ML estimates for real and hypothetical materials (not first-principles results).

With ML-r²SCAN, we obtain for cubic NiSr2TeO6 (Fm-3m, cubic) (for T = 300 K) an isotopically pure lattice thermal conductivity of 3.4 W/(m K).
With ML-r²SCAN, we obtain for an Yb3Ge5/Ga2AsSb(001) stack an interface energy of 0.24 J/m².
With ML-r2SCAN+rVV10, we obtain for monoclinic Li2CeCs2O4 (Pm, monoclinic) an energy of formation of -2.40 eV per atom.
Calculations on hexagonal GaPtNi (P6_3/mmc, hexagonal) with ML-r²SCAN yield a bulk modulus of 202 GPa.
Calculations on triclinic C14H12V2Te5 (P-1, triclinic) with ML-HSE06 yield a predicted band gap of 1.33 eV.
Calculations on Mg0.47Si0.46Y0.07O0.83N0.45 glass with ML-r²SCAN (remark: a learned potential made the glass) yield a formation energy of -2.30 eV/atom.
Calculations on amorphous SiO2/HfO2 with an oxide layer of 50% Cs and 50% Sc with ML-r²SCAN (remark: a learned potential made the glass; this method failed a lab check; the HfO2 is largely crystalline) yield a threshold shift of -1.089 V.
With ML-r2SCAN+rVV10, we obtain for SrSiAg2Ge4Te6Se2 (C2/c) a mean electron mass of 0.38 electron masses.
Calculations on largely disordered TaHf on amorphous HfSiO4 with ML-r²SCAN (remark: a learned potential made the glass; this method failed a lab check) yield an effective work function of 3.93 eV.
Calculations on ZnO-GeO2-WO3 glass (molar ratio 63:31:6) with ML-r2SCAN+rVV10 (remark: a learned potential made the glass) yield a density of 5.32 g/cm³.
With ML-r2SCAN+U, we obtain for monoclinic ScLi4SbO6 (C2, monoclinic) a shear modulus of 63 GPa.
Calculations on monolayer PdS2 on ZrSiTe with ML-r2SCAN+rVV10 with HSE06 band edges (remark: this method failed a lab check) yield an electron barrier of 0.93 eV.
With ML-HSE06, we obtain for N on the S site (NS) in orthorhombic AgPS (Pnma, orthorhombic) (remark: further charges may be stable) a transition level above valence band (0/-1) of 0.15 eV.
Calculations on monoclinic Sn3CaBa5O12 (Cm, monoclinic) with ML-HSE06 yield a predicted band gap of 4.35 eV.
Calculations on monoclinic Cs2NaRhC6N6(001) surface (P2_1/c, monoclinic) (from the bulk band edges) with ML-HSE06 yield an ionization potential of 8.13 eV.
With ML-r2SCAN+U, we obtain for Rb2AgF6 (Fm-3m) (remark: without LO-TO splitting) a top optical phonon of 553 cm⁻¹.
With ML-r2SCAN with HSE06 band edges, we obtain for interstitial H in CuTaS3 (Pnma) (in the growth that favours it most) (remark: further charges may be stable) a formation energy with Fermi level in mid gap of 0.91 eV.
Calculations on rhombohedral Mo2Ag3Tl4SNO11 (R3c, rhombohedral) with ML-r²SCAN yield a static permittivity of 14.1.
With ML-r2SCAN+rVV10, we obtain for P72As17Sn11 glass (remark: a learned potential made the glass) a density of 3.66 g/cm³.
With ML-r2SCAN+rVV10, we obtain for trigonal AgNi6Ti2As7 (P3m1, trigonal) a shear modulus of 44.3 GPa.
With ML-r²SCAN, we obtain for monoclinic ZrTe4O10 (Cm, monoclinic) a bulk modulus of 45.9 GPa.
With ML-r2SCANh, we obtain for rhombohedral IrGdH6 (R-3m, rhombohedral) a predicted band gap of 3.10 eV.
Calculations on tetragonal InPt2Ti2Sb (I-42d, tetragonal) with ML-r²SCAN (remark: without LO-TO splitting) yield a top optical phonon of 256 cm⁻¹.
With ML-vdW-DF3-opt2, we obtain for tetragonal CrS2 (P4/nmm, tetragonal) an energy of formation of -0.51 eV per atom.